Approximate values: calculated results with some random noise added.

For the complex binding energy for $\mathrm{Y_{Hf}}^{1-}$ + $\mathrm{V_{O}}^{1-}$ → ($\mathrm{Y_{Hf}}$-$\mathrm{V_{O}}$)$^{2-}$ (energy released on pairing) of $\mathrm{Y_{Hf}}$–$\mathrm{V_{O}}$ in hafnon (hafnium silicate), approximate r2SCAN yields about -0.2 eV.
The entry for cadmium-vacancy-assisted migration of cadmium-site zinc in zinc blende cadmium telluride (#216, q=-2) records the approximate HSE06 maximum saddle-point energy of jumps in which the solute moves as about 1.32 eV.
Going by approximate r2SCAN+rVV10 with HSE06 band edges, the E$_c$(top layer) - E$_c$(bottom layer) for monolayer CaI$_2$ stacked on monolayer SbI$_3$ should be about 1.81 eV.
For $\mathrm{N_{O}}$–$\mathrm{Y_{Al}}$ in α-alumina, the acceptor ionization energy (0/1-) expected from approximate r2SCAN is 2.7 eV.
The migration barrier in all three dimensions that approximate HSE06 assigns to Si migration by the interstitial mechanism in BN (F-43m, zinc-blende, charge +2) is 4.6 eV.
If approximate r2SCAN+rVV10 is used for Pb (001)/N-terminated ε-Fe2N-structured Ta$_2$N (0001), the resulting interface separation energy is 0.36 J/m^2.
Turning to migration of the vanadium interstitial in bixbyite yttrium oxide (#206, q=+2, unpaired electrons: 3), the approximate r2SCAN migration barrier in all three dimensions amounts to about 2.30 eV.
Q: What is the approximate r2SCAN ΔE$_{seg}$ per defect for a Σ11(113) GB in Cu with interstitial O (site 1) and substitutional C (open site)? A: about -1.3 eV.
Note that the approximate HSE06 acceptor ionization energy (0/1-) for the point defect $\mathrm{V_{Si}}$ in zircon (ZrSiO$_4$) (remark: v_Si(0) can rearrange into a lower defect; the host may rearrange around v_Si(0); the host may rearrange around v_Si(-1); v_Si can rearrange into a lower defect) is 2.51 eV.
System: a Σ5(310) grain boundary in W with N in hole 1; functional: approximate r2SCAN (Ansatz, on a learned potential's structure, mesh ang: 32); ΔE$_{seg}$ per defect: -1.8 eV.
Property: (1+/3-) level relative to the valence band maximum; system: Nb on Hf's site next to a vacancy of Hf in monoclinic HfO2 (P21/c) (remark: the host may rearrange around Nb_Hf–v_Hf(+1); Nb_Hf–v_Hf can rearrange into a lower defect); approximate HSE06 value: 2.04 eV.
In the case of the interface of β-In$_{0.25}$Al$_{0.75}$GaO$_3$ with β-Ga$_{1.25}$Al$_{0.75}$O$_3$, pseudomorphic on β-Ga$_2$O$_3$(001) (remark: this method failed a lab check: barrier for holes), the E$_v$(first layer) - E$_v$(second layer) from approximate dielectric-dependent hybrid + spin-orbit coupling is 0.0 eV.
Turning to Sn solute in Al at 600 K, the approximate r2SCAN segregation energy at the most favourable site amounts to about -0.84 eV.
Q: What is the approximate HSE06 (0 0 1) in-plane migration barrier for migration of the chlorine interstitial in 4H-silicon carbide (#186, q=+1)? A: about 1.9 eV.
As for ML MoSe$_2$/VTe$_2$ (remark: this method failed a lab check: a barrier's change between two contacts, against spectra), the p-type Schottky barrier with approximate r2SCAN+rVV10 with HSE06 band edges comes out at 0.5 eV.
